ML-r2SCAN0 gives ordered In₀.₈₇₅Al₀.₁₂₅RhCl₆ (R3̄, rhombohedral) an E_f of -1.2 eV atom⁻¹.

ML-r2SCAN+rVV10 predicts that Ga₂SiSe (I4̄2d, tetragonal) has an E_f of -0.3 eV atom⁻¹.

ML-DFT (r2SCAN) predicts that DyAl5Ni2Pt3 (C2) has an E_f of -0.9 eV atom⁻¹.

ML-DFT (r2SCAN) gives LaInGe₃ (Cmmm, orthorhombic) an E_f of -0.4 eV atom⁻¹.

ML-DFT (r2SCAN) predicts that trilithium hexafluorogallate (P2₁/c, monoclinic) has an E_f of -3.1 eV atom⁻¹.

ML-DFT (r2SCAN) gives Y₄Zn₇SiAg₁₀ (P1̄, triclinic) an E_f of -0.3 eV atom⁻¹.

ML-r2SCAN+rVV10 gives K₂NaZn₄InF₁₂ (Imm2, orthorhombic) an E_f of -2.7 eV atom⁻¹.

ML-DFT (r2SCAN) predicts that Mn₁₅Nb₂Si₄B₂ (P6̄m2, hexagonal) has an E_f of -0.3 eV atom⁻¹.

ML-r2SCANh predicts that Fr2Rb7NpCl4O22 (R3m) has an E_f of -1.4 eV atom⁻¹.

ML-r2SCAN+rVV10 gives Bi₂RhScSe₆ (P1, triclinic) an E_f of -0.8 eV atom⁻¹.

ML-DFT (r2SCAN) gives YIn₄N₅ (Pnma, orthorhombic) an E_f of -0.4 eV atom⁻¹.

ML-DFT (r2SCAN) predicts that Cu₄MgO₃ (R3̄m, rhombohedral) has an E_f of -1.0 eV atom⁻¹.